# Learned estimates of DFT results

Within ML-DFT (LDA), tetragonal silver bismuth disulfide in I4̄2d is found to have a predicted min. direct gap of 0.92 eV. orthorhombic Al₂BiLaS₆ in Pmn2₁ was studied in ML-r2SCAN+rVV10, where its predicted min. direct gap equals 2.50 eV. Within ML-DFT-HSE06, monoclinic CsP₂ in P2₁/c is found to have a predicted min. direct gap of 2.10 eV. AcBrCl2 in Pm was studied in ML-DFT-HSE06, where its predicted min. direct gap equals 5.88 eV. monoclinic BaCaF₂S₄Sb₂ in P2₁ was studied in ML-r2SCAN+rVV10, where its predicted min. direct gap equals 1.64 eV. Na2Cd12Se2Te13 in P1 was studied in ML-DFT-HSE06, where its predicted min. direct gap equals 1.34 eV. Within ML-DFT-HSE06, tetragonal CuO₆SbSr₂ in I4/m is found to have a predicted min. direct gap of 2.19 eV. monoclinic Hg₄Li₄NbS₁₆Ta₃ in P2₁/c was studied in ML-r2SCAN+rVV10, where its predicted min. direct gap equals 1.68 eV.